{"formula": "B4In2O", "sg": "P21/m", "xc": "ML-DFT (r2SCAN)", "total density of states (TDOS) at E_F [per eV per atom]": 0.14}
{"formula": "FeGa4 intermetallic", "sg": "P3121, #152", "xc": "ML-DFT (r2SCAN)", "Poisson's ratio": 0.27}
{"formula": "Rb(BrF5)2(HF2)", "sg": "I4/mcm, #140", "xc": "ML-r²SCAN shifted to the HSE06 gap", "zero-frequency electronic refractive index": 1.54}
{"formula": "lithium yttrium magnesium sulfide LiYMgS4", "sg": "Imma, #74", "xc": "ML-r²SCAN+rVV10", "electron effective mass along c [m0]": 1.6}